ML estimates for known or invented materials (not first-principles results):

amorphous 67SnO2-23GeO2-10ZnO (mol%) by ML-r²SCAN (remark: a learned potential made the glass) -> static dielectric constant 13
tantalum manganese sulfide Ta3Mn4S8 (Cm, #8) by ML-HSE -> predicted band gap 0.0 eV
Re impurity in Ni at T = 600 K by ML-r²SCAN -> free energy of segregation to grain boundaries -0.2 eV
Ba2CoO2Cl (R-3m, #166), at a temperature of 300 K by ML-r²SCAN -> isotopically pure lattice thermal conductivity 3 W/(m K)
amorphous Ge26Bi37Se37 by ML-r²SCAN+rVV10 (remark: a learned potential made the glass) -> formation energy -0.1 eV/atom
intermetallic Mn3Ni (I4/mmm, #139) by ML-r²SCAN -> predicted band gap 0.0 eV
GaHF4 (P21/c, #14) by ML-r²SCAN -> electronic permittivity by r2SCAN 2.1
amorphous Sb31Ge23Se46 by ML-r²SCAN with HSE06's shift (remark: a learned potential made the glass; this method failed a lab check) -> predicted Tauc gap 0.7 eV
SrLaAsSe (R3m), Mg on La's site by ML-HSE (remark: further charges may be stable) -> transition level above valence band (0/-1) 0.1 eV
lanthanum nickel germanide LaNi6Ge4 (P-6m2, #187) by ML-r²SCAN -> plasma frequency 3.3 eV
Ge2MgReO6 (P21/c, #14) by ML-r²SCAN+rVV10 -> formation energy -1.8 eV/atom
amorphous 52.4MgO-40.6SiO2-7La2O3 (mol%) by ML-HSE (remark: a learned potential made the glass) -> predicted gap with tail states 5.4 eV